Estimates for ideal, clean interfaces

Q: What does ML-r2SCAN+rVV10 give for cubic ScPt(110) on a cubic NdCd(111) substrate?
A: The work of separation W_sep is 2.13 J m-2.

Task: estimate the ML-r2SCAN+rVV10 result for rhombohedral PtTe(0001) on a hexagonal Ti2InN(0001) substrate.
Answer: work of separation W_sep 2.59 J m-2